Q: What does ML-r2SCAN give for the (100) surface of KLiNdNbO5 (space group P4/nmm) (from the bulk band edges) (remark: 4f levels left out)?
A: The ionization energy is 4.51 eV.

Q: What does ML-r2SCAN give for the (311) surface of ScAlSiO5 (space group C2/c)?
A: The surface energy σ is 1.37 J m-2.

Q: What does ML-r2SCAN give for TiZr on amorphous Al2O3 (remark: a learned potential made the glass; this method failed a lab check)?
A: The effective workfunction Φ_eff is 3.71 eV.

Task: estimate the ML-r2SCAN+rVV10 with HSE06 band edges result for the Ca(111)/LaOBr(001) (matlockite structure) interface.
Answer: Schottky barrier height for electrons 0.50 eV

Task: estimate the ML-r2SCAN with HSE06 band edges result for V_{O} in SrGeO₂ (space group P4/n, No. 85) (at the allowed chemical potentials that minimize its formation energy) (remark: further charges may be stable).
Answer: ΔH_f (E_F = E_VBM + E_g/2) 1.26 eV

Task: estimate the ML-r2SCAN+U result for Zn₁₅CoV₁₆O₄₈ (space group P1, No. 1).
Answer: rigidity modulus 49.0 GPa

Q: What does ML-r2SCAN give for the (011) surface of La6Fe2In (space group Immm)?
A: The surface energy σ is 0.79 J m-2.

Task: estimate the ML model of the study of adsorption in HSE06+D4 (starting from r2SCAN+rVV10's structures) result for a (11-23)-oriented Ni₂Sn₃ surface (space group R-3c, No. 167).
Answer: S* adsorption energy ΔE_ads (hybrid DFT, HSE06+D4) -0.88 eV

Q: What does ML-r2SCAN give for amorphous SiO₂/HfO₂ with a mixed-oxide dipole layer (75% Ca, 25% La) (remark: a learned potential made the glass; this method failed a lab check; the HfO2 is largely crystalline)?
A: The ΔV_th is -0.832 V.

Q: What does ML-r2SCAN give for amorphous Nb54B34Ta12 oxide (remark: a learned potential made the glass)?
A: The static k value is 15.1.

Q: What does ML-r2SCAN+rVV10 give for SnO(001)/BaTi₂O₅(10-1) (remark: this method failed a lab check)?
A: The work of separation W_sep is 0.47 J m-2.

Q: What does ML-r2SCAN with HSE06 band edges give for P_{Tl} in TlAlP₂ (space group P-4m2, No. 115) (remark: further charges may be stable)?
A: The ε(0/-1) − E_v is 1.45 eV.

Task: estimate the ML-HSE06 result for NaLiTePSe₂ (space group P1, No. 1).
Answer: estimated bandgap energy 2.07 eV

Task: estimate the ML-r2SCAN with hybrid band edges result for the Si₀.₉In₀.₁O₁.₉₅–4H-SiC interface (remark: a learned potential made the glass; this method failed a lab check).
Answer: conduction band lineup (Si₀.₉In₀.₁O₁.₉₅ measured from 4H-SiC) 1.57 eV

Q: What does ML-r2SCAN give for I in Pt at 400 K?
A: The GB segregation free energy is -1.11 eV.

Q: What does ML-HSE06 + spin-orbit coupling give for the In₀.₃₇₅Ga₀.₆₂₅As₀.₈₁₂₅Sb₀.₁₈₇₅–Al₀.₉₃₇₅In₀.₀₆₂₅As heterointerface grown on AlAs₀.₂₅Sb₀.₇₅(001) (remark: this method failed a lab check)?
A: The valence band lineup (In₀.₃₇₅Ga₀.₆₂₅As₀.₈₁₂₅Sb₀.₁₈₇₅ measured from In₀.₀₆₂₅Al₀.₉₃₇₅As) is 0.49 eV.

Task: estimate the ML-r2SCAN+rVV10 result for AlSb(100)/BaSnO₃(100) (remark: this method failed a lab check).
Answer: work of separation W_sep 2.03 J m-2

Task: estimate the ML-r2SCAN+rVV10 result for amorphous In51Sn37Mg12 oxide (remark: a learned potential made the glass).
Answer: gravimetric density 6.47 g/cm3

Task: estimate the ML-r2SCAN result for a (211)-oriented CuPdS₂ surface (space group P4₂/mmc, No. 131).
Answer: vacuum work function 5.58 eV

Q: What does ML-r2SCAN give for Na₂ZrS₃ (space group C2/m, No. 12)?
A: The estimated bandgap energy is 2.19 eV.

Task: estimate the ML-r2SCAN+rVV10 result for a (0001)-oriented Ge₃As₂S₆ surface (space group R-3m, No. 166) (from the bulk band edges).
Answer: ionization energy 5.12 eV

Q: What does ML-r2SCAN+rVV10 with HSE06 band edges give for the Rh(001)/Ta₂O₅(110) (B-type pentoxide structure) interface?
A: The Schottky barrier height for electrons is 2.04 eV.

Q: What does ML-HSE06 give for BeAl₂C₂ (space group R3m, No. 160)?
A: The estimated bandgap energy is 1.76 eV.

Task: estimate the ML-HSE06 + spin-orbit coupling result for the Ga₀.₅₆₂₅Al₀.₄₃₇₅As–AlP₀.₈₁₂₅As₀.₁₈₇₅ heterointerface grown on Al₀.₆₈₇₅Ga₀.₃₁₂₅As(001) (remark: this method failed a lab check).
Answer: valence band lineup (Al₀.₄₃₇₅Ga₀.₅₆₂₅As measured from AlAs₀.₁₈₇₅P₀.₈₁₂₅) 0.57 eV